Estimated by a model fitted to DFT

ML-predicted r2SCAN+rVV10 gives a PdSb2(110) (Pa-3)/Co2AlSi2(11-20) (P-3m1) stack an interfacial work of separation of 2.4 J/m².

ML-predicted r2SCAN+rVV10 predicts that the Ni(001)–Al2SiO5(001) (andalusite structure) interface (remark: this method failed a lab check: a work of adhesion's change between two substrates) has an interfacial work of separation of 1.2 J/m².

ML-predicted r2SCAN+rVV10 predicts that the Os(0001)–ZnF2(110) (rutile structure) interface (remark: this method failed a lab check: a work of adhesion's change between two substrates) has an interfacial work of separation of 0.82 J/m².

ML-predicted r2SCAN+rVV10 gives a Cd(10-11) (P63/mmc)/TaB2(0001) (P6/mmm) stack an interfacial work of separation of 2.98 J/m².